Values estimated by a neural network (not simulated directly):

Formula; Space group; System; Method; Remark; Result
Cu(100)/KScS2(10-14) [R-3m] interface; -; -; ML-r²SCAN+rVV10 with HSE06 band edges; this method failed a lab check; Schottky barrier Φ_n 0.56 eV
Ca3OS2; P-3m1; -; ML-r²SCAN+rVV10; without LO-TO splitting; top zone-centre optical mode 408 cm⁻¹
SrS(100)/MoSe2(0001), lattice match 2; -; -; ML-r²SCAN+rVV10 with HSE06 band edges; -; VBO (film − the substrate) -0.06 eV
AlGeO5Sc; Pnnm; -; ML-r2SCAN; -; ΔH_f -2.90 eV/atom
a-La0.8Si0.2O1.6 gate dielectric on Si3Ge; -; -; ML-r²SCAN with hybrid band edges; "a learned potential made the glass; this method failed a lab check"; conduction band discontinuity (barrier for electrons) 2.45 eV
a-Al2O3 with a Pb3Sr overlayer; -; -; ML-r2SCAN; "a learned potential made the glass; this method failed a lab check"; effective work function (EWF) 3.48 eV
Cl7H2I3PbPu2Th; P3m1; -; ML-HSE06; -; predicted electronic band gap 1.96 eV
Au2GaY3; Fm-3m; -; ML-r2SCAN; -; bare plasma frequency ω_pl 3.84 eV
Au6Ga; R-3; -; ML-r2SCAN; -; bare plasma frequency ω_pl 6.80 eV
Pd(001) in contact with LaInO3(001); -; -; ML-r²SCAN+rVV10 with HSE06 band edges; -; Schottky barrier Φ_n 2.07 eV
palladium containing dissolved silicon at 550 kelvin; -; -; ML-r2SCAN; -; free energy change per solute atom on segregation from the bulk to grain boundaries -0.94 eV
NiSiZr; Pnma; (101) slab; an ML model of the study of adsorption in HSE06 (starting from r²SCAN+rVV10's structures); -; hydrogen adsorption energy calculated with the HSE06 hybrid functional -1.07 eV
MgZnSe2; I-42d; Se on Mg's site; ML-HSE06; further charges may be stable; acceptor ionization energy (-/0) 2.15 eV
Pd(001) in contact with MgF2(101); -; -; ML-r²SCAN+rVV10 with HSE06 band edges; -; Schottky barrier Φ_n 3.79 eV
Sc2Se3(001)/BaTi2O5(10-1); -; -; ML-r²SCAN+rVV10 with HSE06 band edges; -; VBO (film − the substrate) 2.26 eV
amorphous Ge40Sb17Se43; -; -; ML-r²SCAN+rVV10; a learned potential made the glass; ΔE_form -0.07 eV/atom
Ta3Pb on amorphous HfO2; -; -; ML-r2SCAN; a learned potential made the glass; work of separation W_sep without relaxation 0.95 J m-2
Ta2AlC on c-BN(110); -; -; ML-r²SCAN with HSE06 band edges; this method failed a lab check; Schottky barrier Φ_n 3.07 eV
bilayer of Mg2Tl2Se5; -; -; ML-r²SCAN+rVV10; this method failed a lab check; ideal work of separation 0.284 J m-2
Ru(0001) on KCl(001) (rock salt structure); -; -; ML-r²SCAN+rVV10; this method failed a lab check; work of separation W_sep 0.47 J m-2
La4OSb2; I4/mmm; -; ML-r²SCAN+rVV10; -; shear modulus G 32.4 GPa
CeZnIn; I4/mmm; -; ML-r2SCAN; -; bare plasma frequency ω_pl 2.47 eV
β-Al1.25In0.5Ga0.25O3/β-Al0.5In0.25Ga1.25O3 on β-Al2O3(−201); -; -; an ML model of a dielectric-dependent hybrid + SOC; this method failed a lab check; VBO (first layer − the second layer) -0.03 eV
bilayer of WS2; -; -; ML-r²SCAN+rVV10; this method failed a lab check; ideal work of separation 0.344 J m-2